Machine-learning estimates, not calculations

According to ML-estimated r²SCAN+rVV10, WC (10-11) [P-6m2] covered by Nb₂AlC (0001) [P6₃/mmc] has a W_sep of 5.46 J/m².
According to ML-estimated r²SCAN+rVV10, TiTe₂ (0001) [P-3m1] covered by VIr₃ (110) [Pm-3m] has a W_sep of 1.89 J/m².
According to ML-estimated r²SCAN+rVV10, ScNi₂ (111) [Fd-3m] covered by PdTe₂ (0001) [P-3m1] has a W_sep of 2.68 J/m².
At the ML-estimated r²SCAN+rVV10 level, HoRh (110) [Pm-3m] covered by Zr (0001) [P6₃/mmc] shows a W_sep of 3.25 J/m².